Machine-learning estimates for known or invented materials (not first-principles results)

| Formula | Space group | Functional | Electron effective mass [mₑ] |
|---|---|---|---|
| NaTlF4 | P3121 | ML-DFT-r2SCAN | 0.54 |